Estimates, from a fitted model

Columns: ML-estimated Debye temperature θ_D [K]; ML-estimated Young's modulus [GPa]; ML-estimated thermal conductivity [W/(m K)]; ML-estimated energy of formation [eV/atom]; ML-estimated melting temperature T_m [kelvin]
Nb0.6Zr0.4 203 65 16 -0.05 1962
LuBrCu4 236 90 20 -0.46 1273
Ga20.45Mo4S0.55 [I4/m, no. 87] 273 130 7.5 -0.17 948
Ho2Sc 211 67 10 -0.10 1601
FeAs0.96P0.04 429 200 4.1 -0.25 1281
ScCu3Ru4O12 499 200 5.6 -1.4 1536
LuS3 249 73 3.8 -1.5 1440
Hf0.3Ta0.7 194 120 19 -0.04 2565
Rb2Te3Cl4O20 233 33 1.3 -0.63 596
MnSiCu2 339 130 27 -0.13 1180
TbNd2ErIr4 195 100 19 -0.71 1883
HoEr10Mo6S22 296 100 1.5 -1.8 1794
Si0.68Ge0.32B3 931 300 26 -0.08 1780
ZrAu4Ba 167 75 10 -0.61 1506
Si12LaFe4 665 270 7.0 -0.36 1576
Rb8Sn3O10 236 43 1.6 -1.8 1212
In(AgS)3 164 32 0.34 -0.36 992
NbAg2Sn 190 90 19 -0.02 1304
YbNi4Sb [F-43m, no. 216] 275 140 13 -0.47 1544
Pb1.22Sb0.78Pd 169 69 14 -0.33 859
HfCdPd 232 120 16 -0.54 1524
SmNi5Cu [Pnma, no. 62] 369 160 34 -0.26 1479
La2Ni5P4 [Fmmm, no. 69] 386 160 12 -1.0 1607
Mn2.15Ir5Ge0.04B1.96 293 270 11 -0.35 1765